Machine-learning estimates, not calculations

| compound | theory | remark | work of separation [J/m2] |
|---|---|---|---|
| F-43m TiPtSn(110) on P63mc BeO(10-10) | ML-predicted r2SCAN+rVV10 | - | 1.31 |
| C2/c GdNbO4(110) on Pnnm FeAs2(001) | ML-predicted r2SCAN+rVV10 | - | 1.16 |
| P-3m1 SiTe2(0001) on F-43m BN(110) | ML-predicted r2SCAN+rVV10 | this method failed a lab check: work of separation | 0.28 |
| P6/mmm TaB2(0001) on Fm-3m NiSi2(111) | ML-predicted r2SCAN+rVV10 | - | 3.95 |
| Fm-3m Cu(100) on P4/mmm BaNb7O9(001) | ML-predicted r2SCAN+rVV10 | - | 1.32 |
| I4/mcm CoSn2(101) on Fm-3m K2Pt(110) | ML-predicted r2SCAN+rVV10 | this method failed a lab check: work of separation | 1.23 |
| Pm-3m FeNi3(111) on C2/c SnNb2O6(100) | ML-predicted r2SCAN+rVV10 | this method failed a lab check: work of separation | 1.06 |
| Mo(110)/CoSi2(110) interface | ML-predicted r2SCAN+rVV10 | this method has passed no lab check, and failed one on pairs that react | 4.4 |
| P42/mmc PtS(100) on I-42d ZnGeP2(101) | ML-predicted r2SCAN+rVV10 | - | 1.47 |
| I4/mmm Sr4P2O(001) on P63/mmc InGaO3(10-12) | ML-predicted r2SCAN+rVV10 | - | 1.11 |
| Fm-3m ScS(100) on Fm-3m Co2MnSi(111) | ML-predicted r2SCAN+rVV10 | - | 2.35 |
| Fd-3m YNi2(110) on Cmc21 K2S3(100) | ML-predicted r2SCAN+rVV10 | this method failed a lab check: work of separation | 2.84 |
| I4/m Nb5Se4(110) on C2/m Pt3Si(11-1) | ML-predicted r2SCAN+rVV10 | - | 1.9 |
| P63/mmc BaAgP(10-10) on P213 FeSi(100) | ML-predicted r2SCAN+rVV10 | - | 1.57 |
| P6422 TaSi2(10-11) on P-3m1 Ta2C(10-10) | ML-predicted r2SCAN+rVV10 | - | 5.21 |
| Fm-3m RbF(100) on P4/nmm BaHCl(001) | ML-predicted r2SCAN+rVV10 | - | 0.22 |